Estimates for ideal, clean interfaces

## Cu₂ZnSnS₄(001)/SrN₂O₆(100) junction
ML-r2SCAN+rVV10 results
work of separation (WoS): 0.43 J/m2

## TiS₂(0001)/CuGaO₂(011̄2) junction
ML-r2SCAN+rVV10 results
work of separation (WoS): 0.53 J/m2

## SrAu₂O₄(112)/InGaSb₂(100) [zincblende (110)] junction
ML-r2SCAN+rVV10 results
work of separation (WoS): 2.18 J/m2

## Pt₂Si₃(0001)/Ni₃C(011̄2) junction
ML-r2SCAN+rVV10 results
work of separation (WoS): 4.32 J/m2

## LaCu₂(101̄1)/InOF(100) junction
ML-r2SCAN+rVV10 results
remark: this method failed a lab check: work of separation
work of separation (WoS): 2.91 J/m2

## AlGa₃N₄(010) [wurtzite (11-20)]/SrSb₂O₆(101̄2) junction
ML-r2SCAN+rVV10 results
work of separation (WoS): 1.78 J/m2

## HfSiS(001)/BaSnF₆(101̄0) junction
ML-r2SCAN+rVV10 results
remark: this method failed a lab check: work of separation
work of separation (WoS): 0.77 J/m2

## Pm-3m BaNbO3(100) on Fm-3m AgBr(100)
ML-r2SCAN+rVV10 results
remark: this method failed a lab check: work of separation
work of separation (WoS): 1.28 J/m2

## PtTe(0001)/YCu₅(101̄0) junction
ML-r2SCAN+rVV10 results
work of separation (WoS): 1.76 J/m2

## In(110)/Rb₂Se(110) junction
ML-r2SCAN+rVV10 results
remark: this method failed a lab check: work of separation
work of separation (WoS): 0.56 J/m2

## ScPd₃(111)/Al₄C₃(0001) junction
ML-r2SCAN+rVV10 results
remark: this method failed a lab check: work of separation
work of separation (WoS): 1.89 J/m2

## Sr(0001)/K(100) junction
ML-r2SCAN+rVV10 results
work of separation (WoS): 0.36 J/m2

## PdHg(101)/Al(100) junction
ML-r2SCAN+rVV10 results
work of separation (WoS): 2.53 J/m2

## Ti₅Si₃(101̄1)/WSi₂(101) junction
ML-r2SCAN+rVV10 results
work of separation (WoS): 3.67 J/m2

## SrHg(100)/RuS₂(100) junction
ML-r2SCAN+rVV10 results
remark: this method failed a lab check: work of separation
work of separation (WoS): 1.84 J/m2

## V-ended VB₂(0001) with an Au(111) overlayer
ML-r2SCAN+rVV10 results
remark: this method has passed no lab check, and failed one on pairs that react
interfacial cleavage energy: 4.3 J/m2